Crystal  Symmetry  System  Theory  Ionisation energy [eV]
RbY2AsS2  P-3m1  (10-12) surface  ML-r2SCAN+rVV10  4.0